Estimates, from a fitted model

# ML-estimated band gap [eV]
HAsO, 3.7
ZrN0.95Ag0.05F, 3.2
Ti0.99Ce0.01IrSb, 1.9
BaPd3S4, 1.0
Cs2Te0.6S0.4, 3.2
V2Ge0.04Sn3.96S6O21, 3.0
Ga2Ti0.2Zr1.8O7, 4.3
RbSi3Ni3H19, 4.0
Rb3Sb2Cl9, 2.8
La0.98FeO2.7Te0.3, 1.5
TiReAsO4, 1.4
Re0.3W0.7O3, 2.0
ZrRb4S4, 3.4
Ag4MgSi2Se7, 2.1
V6In2Se6, 0.38
HNi2AsO5, 3.6
CsGaO3, 4.2
F0.06Br0.94, 2.1
BaLi2SiS4, 4.2
SiKVSe5, 1.2
Zn0.74Mg0.26WO4, 3.9
Au0.6Ga0.4SeBr, 1.9
BaSr(WO4)2, 4.8
Eu2SiTe3.8S0.2, 1.2
Hg5Ga4Se4S7 (Imm2), 1.9
Na5Li6(BO2)11, 6.2
Sr2Ca0.6Cd0.4Se3, 3.1
Sm5AgS8, 2.2
KCl0.2Br0.8 (Fm-3m), 7.2
Na3GdSb2O8, 3.8
BaMo0.9W0.1O4, 4.3
Hf0.99Co0.01S2, 2.0